Q: What does ML-r2SCAN meta-GGA give for Ti4VMoZr3N3 (space group P63/mmc)?
A: The predicted band gap is 0.00 eV.

Q: What does ML-r²SCAN+rVV10 give for NiAl3 (space group P4_2/mnm)?
A: The predicted band gap is 0.00 eV.